Estimates for ideal, clean interfaces

When Pt₃Ge₂(100)/MgTe(101̄0) is calculated with ML-r2SCAN+rVV10 (remark: this method failed a lab check: work of separation), the work of separation is 1.31 J/m². When YPt₃(110)/CsBr(110) is calculated with ML-r2SCAN+rVV10 (remark: this method failed a lab check: work of separation), the work of separation is 0.96 J/m². When RuAl(110)/CoSi(100) is calculated with ML-r2SCAN+rVV10, the work of separation is 4.24 J/m². When PbClF(001)/rhombohedral BaTiO₃(112̄0) is calculated with ML-r2SCAN+rVV10, the work of separation is 0.47 J/m². We ran ML-r2SCAN+rVV10 on NbRu(101)/LiBr(110) (remark: this method failed a lab check: work of separation) and found that its work of separation is 0.78 J/m². We ran ML-r2SCAN+rVV10 on Al(110)/NbTe₂(201̄) and found that its work of separation is 0.73 J/m². When BaAgSb(0001)/BaMg₂Sb₂(0001) is calculated with ML-r2SCAN+rVV10, the work of separation is 0.95 J/m². We ran ML-r2SCAN+rVV10 on MgPd(111)/TiSe₂(0001) and found that its work of separation is 1.31 J/m². We ran ML-r2SCAN+rVV10 on Pbcn W2C(111) on Pm-3n V3Sb(100) and found that its work of separation is 4.83 J/m². We ran ML-r2SCAN+rVV10 on CuTe(001)/TaSi₂(101̄1) and found that its work of separation is 0.95 J/m². We ran ML-r2SCAN+rVV10 on ThGe(100)/NaBr(100) (remark: this method failed a lab check: work of separation) and found that its work of separation is 0.82 J/m². When HoS(100)/Ti₅Se₄(110) is calculated with ML-r2SCAN+rVV10, the work of separation is 1.01 J/m². When Ti₃O(101̄0)/InTe(100) is calculated with ML-r2SCAN+rVV10, the work of separation is 2.09 J/m². We ran ML-r2SCAN+rVV10 on Pnma SrZnO2(001) on Fm-3m K2SnCl6(111) and found that its work of separation is 0.74 J/m². When Cu₂ZnSnS₄(001)/NaYS₂(101̄4) is calculated with ML-r2SCAN+rVV10, the work of separation is 1 J/m². When TaNi₃(010)/ZrRu(110) is calculated with ML-r2SCAN+rVV10, the work of separation is 4.71 J/m².